Machine-learning estimates for real and hypothetical materials (not simulated directly):

Q: What does ML-r²SCAN give for amorphous Ga26.1In7.8Sn5.1O61 (remark: a learned potential made the glass)?
A: The static relative permittivity ε_r is 12.9.

Q: What does ML-r²SCAN give for amorphous Ta25.6Al4.2O70.2 (remark: a learned potential made the glass)?
A: The static relative permittivity ε_r is 16.3.

Q: What does ML-r²SCAN give for amorphous Ge14.8Si13.1Al6.5O65.6 (remark: a learned potential made the glass)?
A: The static relative permittivity ε_r is 5.16.

Q: What does ML-r²SCAN give for amorphous GaGeSe (atomic ratio Ga:Ge:Se = 31:7:62) (remark: a learned potential made the glass)?
A: The static relative permittivity ε_r is 11.2.

Task: estimate the ML-r²SCAN result for amorphous Zn45.7Al3.4O50.9 (remark: a learned potential made the glass).
Answer: static relative permittivity ε_r 11.7

Q: What does ML-r²SCAN give for amorphous Ta17.8Lu6.9P4.1Ga2.5O68.8 (remark: a learned potential made the glass)?
A: The static relative permittivity ε_r is 13.7.

Task: estimate the ML-r²SCAN result for amorphous Ga31.8Ti3.9Y3.5O60.8 (remark: a learned potential made the glass).
Answer: static relative permittivity ε_r 13.0

Task: estimate the ML-r²SCAN result for amorphous Sn82Pt12Al6 oxide (remark: a learned potential made the glass).
Answer: static relative permittivity ε_r 14.4

Q: What does ML-r²SCAN give for amorphous SiN:H (46 at.% Si, 11 at.% N and 43 at.% H, mass density 1.798 g cm⁻³) (remark: a learned potential made the glass)?
A: The static relative permittivity ε_r is 7.7.

Q: What does ML-r²SCAN give for amorphous SbSe (atomic ratio Sb:Se = 9:91) (remark: a learned potential made the glass)?
A: The static relative permittivity ε_r is 10.9.

Task: estimate the ML-r²SCAN result for amorphous Hf20.8Y20O34.3N24.9 (remark: a learned potential made the glass).
Answer: static relative permittivity ε_r 21.9

Task: estimate the ML-r²SCAN result for amorphous As36Ta22S42 (remark: a learned potential made the glass).
Answer: static relative permittivity ε_r 14.8

Task: estimate the ML-r²SCAN result for amorphous Ta37Hf33Ti17Zr13 oxide (remark: a learned potential made the glass).
Answer: static relative permittivity ε_r 20.4

Task: estimate the ML-r²SCAN result for amorphous Zn26.7Al13.3Mg3.2Ga2.8O54 (remark: a learned potential made the glass).
Answer: static relative permittivity ε_r 10.7

Q: What does ML-r²SCAN give for amorphous Al31.1Ti5.8La1.9O61.2 (remark: a learned potential made the glass)?
A: The static relative permittivity ε_r is 11.7.

Q: What does ML-r²SCAN give for amorphous Si28.2Ge7.5O50.2N14.1 (remark: a learned potential made the glass)?
A: The static relative permittivity ε_r is 5.25.